Calculated results with some random noise added

According to approximate DFT-HSE06, a fluorine–hydrogen defect pair (F_O–H_i) in ZnGaInO4 [#10] (ordered alloy) has a binding energy (positive if bound) for E_F at the CBM of -0.12 eV. At the approximate DFT-HSE06 level, an iron–magnesium defect pair (Fe_Ga–Mg_Ga) in hexagonal GaN shows a binding energy (positive if bound) for neutral defects of 0.02 eV. At the approximate DFT-HSE06 level, an yttrium–hydrogen defect pair (Y_Hf–H_i) in zircon-type HfSiO4 shows a binding energy (positive if bound) for E_F at the CBM of -0.3 eV. At the approximate DFT-HSE06 level, a boron–hydrogen defect pair (B_Al–H_i) in wurtzite AlN shows a binding energy (positive if bound) for E_F at midgap of 1.9 eV. At the approximate DFT-HSE06 level, a gallium–yttrium defect pair (Ga_Al–Y_Al) in corundum (Al2O3) shows a binding energy (positive if bound) for Ga_Al (q = 0) + Y_Al (q = 0) -> (Ga_Al–Y_Al) (q = 0) of -0.21 eV. According to approximate DFT-HSE06, N on O's site next to a vacancy of Sc in cubic Sc2O3 [Ia-3] has a binding energy (positive if bound) for N_O (q = 0) + V_Sc (q = 0) -> (N_O–V_Sc) (q = 0) of 4.16 eV. According to approximate DFT-HSE06, a molybdenum divacancy (V_Mo–V_Mo) in molybdenite (MoS2) [#194] (remark: v_Mo–v_Mo can rearrange into a lower defect) has a binding energy (positive if bound) for V_Mo (q = -1) + V_Mo (q = -1) -> (V_Mo–V_Mo) (q = -2) of 2.17 eV. At the approximate DFT-HSE06 level, an aluminum–magnesium defect pair (Al_Zn–Mg_Zn) in wurtzite ZnO [#186] shows a binding energy (positive if bound) for E_F at midgap of 0.18 eV. According to approximate DFT-HSE06, a lanthanum–lanthanum defect pair (La_Hf–La_Hf) in ZrHfO4 [#7] (ordered alloy) (remark: La_Hf–La_Hf(-2) can rearrange into a lower defect; La_Hf–La_Hf can rearrange into a lower defect) has a binding energy (positive if bound) for E_F at the CBM of -0.32 eV. According to approximate DFT-HSE06, a fluorine–hydrogen defect pair (F_O–H_i) in HfO2 [#29] has a binding energy (positive if bound) for F_O (q = -1) + H_i (q = -1) -> (F_O–H_i) (q = -2) of 0.6 eV. According to approximate DFT-HSE06, B on Si's site next to Ge on Si's site in α-quartz SiO2 [P3221] has a binding energy (positive if bound) for B_Si (q = -1) + Ge_Si (q = 0) -> (B_Si–Ge_Si) (q = -1) of 0.2 eV. At the approximate DFT-HSE06 level, a lithium–vacancy defect pair (Li_Be–V_Be) in wurtzite BeO (remark: Li_Be–v_Be can rearrange into a lower defect) shows a binding energy (positive if bound) for neutral defects of 1.07 eV.